Surrogate-model predictions

wurtzite ZnO, C occupying one O site with the Sn-on-Zn substitution as its nearest neighbour
functional: estimated HSE06
defect-pair binding energy for C_O(-1) + Sn_Zn(+1) → C_O–Sn_Zn(0): 1.96 eV

CuAu-type InGaAs2, Mg_In-V_Ga complex, an ordered alloy
functional: surrogate HSE06
remark: shallow levels aren't counted
-2/-3 charge-state transition energy above the VBM: 0.61 eV

zinc-blende SiGe, substitutional antimony on the silicon sublattice next to interstitial sodium, an ordered alloy
functional: ML-predicted HSE06
binding energy with the Fermi level at the valence band's top: -0.28 eV

BAs, Re atom at an interstitial site in the +1 charge state, zinc-blende
functional: ML-estimated r2SCAN
migration energy: 2.42 eV

β-Ga2O3, P_Ga-Si_Ga pair
functional: ML-predicted HSE06
binding energy of the neutral pair: 0.21 eV

bixbyite Sc2O3, As_O-Fe_Sc pair
functional: estimated HSE06
binding energy at E_F = mid-gap: 1.25 eV

o-HfO2 (Pca21), complex of the Hf monovacancy and the O_Hf substitutional defect at nearest-neighbour separation
functional: ML-HSE06
binding energy of the complex formed via O_Hf(-1) + v_Hf(-4) → O_Hf–v_Hf(-5): 0.33 eV

ZB InP, aluminum on the indium site beside an Ag_In substitution
functional: ML-predicted HSE06
energy lowering upon pairing, Ag_In(-1) + Al_In(0) → Ag_In–Al_In(-1): 0.05 eV

low quartz (SiO2), Ag_Si-P_Si pair
functional: estimated HSE06
remark: shallow levels aren't counted
energy of the -1/-2 transition above the valence band top: 3.59 eV

diamond-cubic germanium (Fd-3m, #227), substitutional Si adjacent to substitutional vanadium
functional: ML-HSE06 hybrid DFT
remark: shallow levels aren't counted
E(+/−) - E_VBM: 0.4 eV

hexagonal La2O3, Si substituting for La as a nearest neighbour of K substituting for La
functional: estimated HSE06
binding energy evaluated at the conduction band's bottom: 0.18 eV

LaAlO3, -1 state of diffusing B interstitials, rhombohedral
functional: ML-predicted r2SCAN
activation energy for migration: 1.85 eV

2H-WS2 (P63/mmc), Br_S substitutional defect next to a single Ti atom replacing W
functional: ML-predicted HSE06
binding energy of the pair in charge state -1: 1.26 eV

zinc-blende CdTe, nearest-neighbor pair of a Cd_i interstitial and F replacing a Te atom
functional: ML-HSE06
energy lowering upon pairing, F_Te(-1) + Cd_i(0) → F_Te–Cd_i(-1): 1.53 eV

4H-SiC, P_C-Mn_i complex
functional: ML-estimated HSE06
neutral-state association energy: 0.65 eV

quartz-type GeO2, Ge vacancy beside Br at an O site
functional: ML-HSE06
binding energy (positive if they attract) (between neutral defects): 6.45 eV

MgO, Sb on Mg moving with a neighbouring V_Mg in the -1 charge state, rock-salt
functional: surrogate HSE06
migration barrier: 2.79 eV

sapphire (Al2O3), substitutional beryllium on the aluminum sublattice paired with iron on the aluminum site
functional: ML-estimated HSE06
remark: shallow levels aren't counted
ε(0/-1) above the valence band maximum: 1.71 eV

HfZrO4 (Pc), interstitial Fe diffusion, ordered ferroelectric, charge +3
functional: ML-r2SCAN
migration energy: 2.4 eV

β-Si3N4, As_N substitution paired with a S_N substitution
functional: ML-predicted HSE06
binding energy (attraction positive) for As_N(0) + S_N(+1) → As_N–S_N(+1): 0.13 eV

zinc-blende GaAs, Ni atom at an interstitial site beside Ga replacing an As atom
functional: surrogate HSE06
remark: shallow levels aren't counted
CBM-referenced depth of ε(0/-1): 0.59 eV

Cu2O (Pn-3m), Nb on Cu's site next to interstitial F
functional: surrogate HSE06
binding energy associated with Nb_Cu(+1) + F_i(-1) → Nb_Cu–F_i(0): 0.95 eV

zinc-blende AlAs, F substituting As and migrating via a As vacancy with charge +1
functional: ML-estimated r2SCAN
migration enthalpy: 2.54 eV

HfSiO4, I_i carrying total charge +1, zircon-type
functional: surrogate r2SCAN
hopping barrier for long-range diffusion: 0.43 eV